Estimates from a network trained on simulations (not calculations):

[ML-r2SCAN] Sr4Zn3F14 in P-62m: maximum thin-film energy harvesting figure of merit = 4.03 GPa
[ML-r2SCAN+rVV10 and r2SCAN] Sr8Ga5Cu10Sn5Te12 in I-4: maximum thin-film energy harvesting figure of merit = 0.39 GPa